Values estimated by a neural network for known or invented materials (not calculations)

[ML-r²SCANh] NaAlCoTeO₆ (P2₁): formation enthalpy = -1.88 eV/atom
[ML-r²SCAN+rVV10] C₁₁H₁₀Br₂O₃ (P1̄): formation enthalpy = -0.21 eV/atom
[ML-r²SCAN+U] CdTa3O(PO4)3 (P21): formation enthalpy = -2.59 eV/atom
[ML-PBEsol] La7ScNb24O72 (P1): formation enthalpy = -2.92 eV/atom
[ML-r²SCAN] Y₂IrAl₃ (P4/mmm): formation enthalpy = -0.68 eV/atom
[ML-r²SCAN] CaHf₁₅Si₁₆ (Cm): formation enthalpy = -0.79 eV/atom
[ML-r²SCAN+rVV10] SrTa₃AgSnAuS₆ (Fm3̄m): formation enthalpy = -0.93 eV/atom
[ML-r²SCAN+rVV10] CdSb₄Se₇ (P3̄m1): formation enthalpy = -0.34 eV/atom
[ML-r²SCAN] Ru₄Ga₄Ge₄Si (Cmce): formation enthalpy = -0.30 eV/atom
[ML-r²SCAN] Li₁₂Y₄AlO₆ (P2/m): formation enthalpy = -1.71 eV/atom
[ML-PBE0] TiVO4 (C2221): formation enthalpy = -2.90 eV/atom
[ML-r²SCANh] Sr₁₆Ti₁₅WO₄₈ (Fm3̄m): formation enthalpy = -3.42 eV/atom
[ML-r²SCAN+U] CaPd₂F₆ (P6₃/mcm): formation enthalpy = -2.31 eV/atom
[ML-HSEsol] Sr₁₆Cd₇SnP₁₆ (P1): formation enthalpy = -1.01 eV/atom
[ML-r²SCAN] Zr2Pd5Ag (I4/mmm): formation enthalpy = -0.67 eV/atom
[ML-r²SCAN] Y₃Zr₃Ni₂Ge₄ (Cmce): formation enthalpy = -0.84 eV/atom